Formula, Space group, Method, ΔE_CH3* (RPBE) [eV]
ordered Hf0.5Zr0.5B2(103) surface, Immm, ML-RPBE, 0.03